Surrogate-model predictions

Task: estimate the ML-estimated r2SCAN+rVV10 result for TiSe2(0001) on a LaSe(100) substrate.
Answer: work of separation 1.56 J/m²

Task: estimate the ML-estimated r2SCAN+rVV10 result for hexagonal Co(0001) on a GaAsO4(0001) substrate (remark: this method failed a lab check: work of separation).
Answer: work of separation 1.63 J/m²

Q: What does ML-estimated r2SCAN+rVV10 give for LaNi2(110) on a RbAlF4(001) substrate (remark: this method failed a lab check: work of separation)?
A: The work of separation is 0.57 J/m².

Q: What does ML-estimated r2SCAN+rVV10 give for Hf3Ge(100) on a Pd7Se4(100) substrate?
A: The work of separation is 4.3 J/m².